Surrogate-model predictions

zinc-blende SiGe, complex of a Sn atom occupying a Ge lattice site and a missing Si atom, an ordered alloy by ML-predicted HSE06 → binding energy (positive if they attract) (Sn_Ge(0) + v_Si(0) → Sn_Ge–v_Si(0)) 0.78 eV
baddeleyite (ZrO$_2$), complex of a Ge atom occupying a Zr lattice site and a Si atom occupying a Zr lattice site by ML-HSE06 → binding energy (positive if they attract) (Fermi level at the conduction band's bottom) -0.24 eV
sapphire (Al$_2$O$_3$), complex of a Sn atom occupying an Al lattice site and an Y atom occupying an Al lattice site by ML-HSE06 → binding energy (positive if they attract) (Sn_Al(+1) + Y_Al(0) → Sn_Al–Y_Al(+1)) 0.12 eV
HfZrO4 (space group Pc), La on Hf's site next to interstitial Li, an ordered alloy by ML-HSE06 → binding energy (positive if they attract) (Fermi level at the host's own trapped hole's level) -0.02 eV
2H-WSe2 (space group P63/mmc), vacancy of W next to interstitial Mn by ML-predicted HSE06 → binding energy (positive if they attract) (Fermi level at the valence band's top) 2.07 eV
cubic In$_2$O$_3$, complex of a Mg atom occupying an In lattice site and a Nb atom occupying an In lattice site by estimated HSE06 → binding energy (positive if they attract) (Mg_In(0) + Nb_In(+2) → Mg_In–Nb_In(+2)) 0.28 eV
HfO$_2$ (space group Pca2$_1$, #29), complex of a Lu atom occupying a Hf lattice site and a missing O atom by estimated HSE06 → binding energy (positive if they attract) (Lu_Hf(-1) + v_O(0) → Lu_Hf–v_O(-1)) 0.03 eV
2H-WS$_2$, complex of a Ga atom occupying a W lattice site and Co in an interstitial position by estimated HSE06 → binding energy (positive if they attract) (Fermi level at the valence band's top) 0.68 eV